{"compound": "amorphous Cu37Si32Ca19W12 oxide", "method": "ML-r2SCAN+rVV10", "remark": "a learned potential made the glass", "E_form [eV atom⁻¹]": -2.47}
{"compound": "amorphous Zn58Si29W13 oxide", "method": "ML-r2SCAN+rVV10", "remark": "a learned potential made the glass", "E_form [eV atom⁻¹]": -2.19}
{"compound": "melt-quenched amorphous aluminum hafnium titanium oxide (Hf/(Al+Hf+Ti) = 0.22, Ti/(Al+Hf+Ti) = 0.21)", "method": "ML-r2SCAN+rVV10", "remark": "a learned potential made the glass", "E_form [eV atom⁻¹]": -3.37}
{"compound": "amorphous Si70Al30 oxynitride with 36% N", "method": "ML-r2SCAN+rVV10", "remark": "a learned potential made the glass", "E_form [eV atom⁻¹]": -2.26}
{"compound": "a-Ni-Fe-Mo-Al (25 at.% Fe, 13 at.% Mo and 12 at.% Al, balance Ni)", "method": "ML-r2SCAN meta-GGA", "remark": "a learned potential made the glass", "E_form [eV atom⁻¹]": -0.02}
{"compound": "melt-quenched amorphous S-Se-Ge (45 at.% Se and 7 at.% Ge, balance S)", "method": "ML-r2SCAN+rVV10", "remark": "a learned potential made the glass", "E_form [eV atom⁻¹]": 0.05}
{"compound": "amorphous Ni71Ta21Zn8 oxide", "method": "ML-r2SCAN+rVV10", "remark": "a learned potential made the glass", "E_form [eV atom⁻¹]": -2.04}
{"compound": "melt-quenched amorphous lead hafnium aluminum oxide (Hf/(Pb+Hf+Al) = 0.26, Al/(Pb+Hf+Al) = 0.21)", "method": "ML-r2SCAN+rVV10", "remark": "a learned potential made the glass", "E_form [eV atom⁻¹]": -2.47}